Estimated by a model fitted to DFT

Q: What does ML-estimated r2SCAN+rVV10 give for ZnSe₂ (100) with a GaSb (100) overlayer?
A: The work of separation is 1.18 J/m².

Q: What does ML-estimated r2SCAN+rVV10 give for Amm2 KNbO3(100) on I-42m Cu2CdSnTe4(001)?
A: The work of separation is 0.34 J/m².

Task: estimate the ML-estimated r2SCAN+rVV10 result for Ni₃P (110) with a Pa (110) overlayer.
Answer: work of separation 3.81 J/m²

Task: estimate the ML-estimated r2SCAN+rVV10 result for NbIr₃ (111) with a LaMg₃ (111) overlayer.
Answer: work of separation 3.59 J/m²

Task: estimate the ML-estimated r2SCAN+rVV10 result for CuPd(110) on KCl(001) (rock salt structure) (remark: this method failed a lab check: a work of adhesion's change between two substrates).
Answer: work of separation 0.54 J/m²

Q: What does ML-estimated r2SCAN+rVV10 give for R-3m RbYS2(10-11) on C2/m As2Te3(001)?
A: The work of separation is 0.39 J/m².

Task: estimate the ML-estimated r2SCAN+rVV10 result for SiO₂ (101) [P4₁2₁2] with a NbRu (110) overlayer (remark: this method failed a lab check: work of separation).
Answer: work of separation 2.93 J/m²

Q: What does ML-estimated r2SCAN+rVV10 give for Fd-3m LaPt2(111) on Pm-3m PbTiO3(110) (remark: this method failed a lab check: work of separation)?
A: The work of separation is 2.17 J/m².

Q: What does ML-estimated r2SCAN+rVV10 give for RbTmS₂ (0001) with a BiSe₂ (101̄) overlayer?
A: The work of separation is 0.61 J/m².

Q: What does ML-estimated r2SCAN+rVV10 give for LaPb₃ (111) with a Na (111) overlayer?
A: The work of separation is 0.76 J/m².

Q: What does ML-estimated r2SCAN+rVV10 give for a Ca (111)/SrMoO₄ (001) (scheelite structure) stack (remark: this method failed a lab check: a work of adhesion's change between two substrates)?
A: The work of separation is 1.27 J/m².

Q: What does ML-estimated r2SCAN+rVV10 give for LaRu₂ (100) with a Pt (100) overlayer?
A: The work of separation is 4.6 J/m².

Q: What does ML-estimated r2SCAN+rVV10 give for PbI₂ (0001) [4H polytype] with a NiAl (110) overlayer (remark: this method failed a lab check: work of separation)?
A: The work of separation is 0.27 J/m².

Task: estimate the ML-estimated r2SCAN+rVV10 result for Sr₃GeO (100) with a LaScO₃ (001) overlayer.
Answer: work of separation 0.82 J/m²

Q: What does ML-estimated r2SCAN+rVV10 give for LiAlSi (100) with a CuRhO₂ (011̄2) overlayer?
A: The work of separation is 2.71 J/m².

Task: estimate the ML-estimated r2SCAN+rVV10 result for SnO₂ (101) with a Ti (0001) overlayer (remark: this method failed a lab check: work of separation).
Answer: work of separation 6.41 J/m²